Rough figures, taken from calculations and perturbed at random

monoclinic HfO2, Y incorporated on the Hf sublattice complexed with Sc incorporated on the Hf sublattice by approximate hybrid DFT (HSE06) -> binding energy E_b (positive = bound) for (Sc_Hf–Y_Hf)^0 from Sc_Hf^0 + Y_Hf^0 0.89 eV